Source of all values: a machine-learned model estimating the named method's output, not calculations or measurements. Some random noise has been added.

When Nb(110)/Ta2C(01-11) (anti-CdI2 structure) with F at a dose of 3.4e14 cm^-2 between film and substrate (remark: not checked against measurements) is treated with estimated r2SCAN, the interfacial work of separation is 1.98 J/m2.
The neutral complex binding energy for Cr at an interstitial site paired with an extra O atom between lattice sites at nearest-neighbour distance in Sc2O3 (Ia-3), according to estimated HSE06, is 4.9 eV.
The pairing energy (isolated neutral defects minus neutral pair, positive if bound) that estimated HSE06 assigns to interstitial W next to one Ni atom in an interstitial position in silicon is 1.1 eV.
What does estimated HSE06 give for the pair binding energy (energy of the isolated neutral defects minus that of the neutral pair) of N on the Se sublattice in the first coordination shell of a single H adatom in monolayer MoSe2? 3.2 eV.
We consider the Ga_Ge substitutional defect paired with Si on a host lattice site at nearest-neighbour distance in Ge (Fd-3m), for which the estimated HSE06 pair dissociation energy (energy needed to split the neutral pair into isolated neutral defects) is about 0.2 eV.
What does estimated HSE06 give for the binding energy (cost of moving the two defects far apart, all species neutral) of Ga at a site normally held by Ge and a substitutional vanadium atom side by side in Ge? about 1.1 eV.
The predicted pairwise binding energy for Ca occupying one Ge site directly beside Ru occupying one Ge site in SiGe (remark: all defects neutral), using estimated HSE06, is 0.5 eV.
Within the estimated r2SCAN approximation, the interface segregation energy (lowest-energy interface site minus semiconductor bulk site) for Al occupying one Si site where Ti3Pt5 meets Si(111) (remark: an idealized interface) takes the value -1.6 eV.
When the 1NN complex of the W interstitial with P substituting for O in anatase TiO2 is treated with estimated HSE06, the pair binding strength (energy by which the neutral pair lies below its separate neutral constituents) is 2.68 eV.
Going by estimated HSE06, the sequential binding energy (energy with which the preformed neutral cluster holds one further neutral interstitial) for a single Ru interstitial held at the vacancy-centred Si3V cluster in Ge (Fd-3m) should be 4.6 eV.
Going by estimated HSE06, the pair dissociation energy (energy needed to split the neutral pair into isolated neutral defects) for a defect pair in wurtzite GaN with the C_N substitutional defect next to a single Au interstitial should be 1.4 eV.
The estimated HSE06 number for the neutral-pair binding energy (positive when the pair is more stable than its separate neutral parts) of a pair of adjacent defects in SiGe, ordered as zinc blende (the real alloy is random) comprising one B atom in place of a host Si atom and C on the Ge sublattice is -0.5 eV.
Property: binding energy (separated minus paired, all defects neutral); system: the nearest-neighbour pair of the Ti-on-In substitution and Sc substituting for In in InP; estimated HSE06 value: 0.6 eV.
With the estimated r2SCAN functional, the minimum segregation energy (interface minus semiconductor interior, at the most favourable site) for the Sb_Ge substitutional defect at the interface of Er3Si5 on Ge(001) (remark: an idealized interface) works out to -1.3 eV.
For a system consisting of one Mn atom in place of a host In atom and a single S atom replacing P side by side in InP (F-43m) (remark: all defects neutral), the estimated HSE06 pair binding energy is 0.7 eV.
According to estimated r2SCAN+rVV10, the relaxed work of separation (impurity left on the energetically preferred surface) for Al(001) deposited over 0.91 ML of Ti on B-ended aluminium diboride-type AlB2(0001) (remark: this method has passed no lab check, and failed one on pairs that react) equals about 4.0 J/m2.
